aluminum carbide (Al4C3) in R-3m, boron incorporated on the carbon sublattice, at the chemical potential limit most favorable to the defect | ML-r2SCAN with HSE06 band edges (remark: further charges may be stable) | formation energy with the Fermi level at midgap: 0.22 eV
Mg-terminated KMgF3(001) with a Ba(110) overlayer | ML-r2SCAN+rVV10 with HSE06 band edges | n-type Schottky barrier height: 1.82 eV